formula & method & remark & Φ$_{Bn}$ [eV] \\
\hline
Ti3Pd5 on diamond(001) & ML-r2SCAN with HSE06 band edges & this method failed a lab check & 3.9 \\
YSe/Si (111) & ML-r2SCAN with HSE06 band edges & this method failed a lab check & 0.5 \\
PtZn on CdSe(10-10) & ML-r2SCAN with HSE06 band edges & this method failed a lab check & 0.0 \\
HfNi$_{2}$Si$_{2}$/AlN (10-10) & ML-r2SCAN with HSE06 band edges & this method failed a lab check & 2.3 \\
TiCu$_{2}$Al/AlP (001) & ML-r2SCAN with HSE06 band edges & this method failed a lab check & 0.5 \\
MoPt$_{2}$Si$_{3}$/AlGaN$_{2}$ (000-1) & ML-r2SCAN with HSE06 band edges & this method failed a lab check & 1.6 \\
HfSn on AlP(001) & ML-r2SCAN with HSE06 band edges & this method failed a lab check & 0.5 \\
LaSi$_{2}$/GaN (0001) & ML-r2SCAN with HSE06 band edges & this method failed a lab check & 0.3 \\
IrO$_{2}$/α-Ga$_{2}$O$_{3}$ (0001) & ML-r2SCAN with HSE06 band edges & this method failed a lab check & 2.5 \\
NbNi$_{3}$/diamond (111) & ML-r2SCAN with HSE06 band edges & this method failed a lab check & 4.3 \\
Mo$_{3}$Os/InP (110) & ML-r2SCAN with HSE06 band edges & this method failed a lab check & 0.3 \\
Sc5Si3 on AlGaN2(10-10) & ML-r2SCAN with HSE06 band edges & this method failed a lab check & 1.5 \\
RhSn/3C-SiC (110) & ML-r2SCAN with HSE06 band edges & this method failed a lab check & 0.7 \\
ZrW$_{2}$/CdZnTe$_{2}$ (110) & ML-r2SCAN with HSE06 band edges & this method failed a lab check & 0.4 \\
RhSn$_{2}$/AlSb (001) & ML-r2SCAN with HSE06 band edges & this method failed a lab check & 0.9 \\
WP$_{2}$/Si (001), with segregated In & ML-r2SCAN with HSE06 band edges & this method failed a lab check & 0.5 \\